At the ML-r²SCAN level, the Y3Cu2 (01-12) surface (space group #148) shows a workfunction of 3.10 eV.
According to ML-r²SCAN, the LiLa4YbTe3S3 (110) surface (space group #71) has a workfunction of 2.72 eV.